Estimates from a network trained on simulations for real and hypothetical materials (not first-principles results)

AgPdF₆ (P1̄) | ML-r2SCAN and HSE06 | electronic permittivity 3.56
NaLi₃FeH₆ (R3̄m) | ML-DFT-HSE06 | electronic permittivity 3.36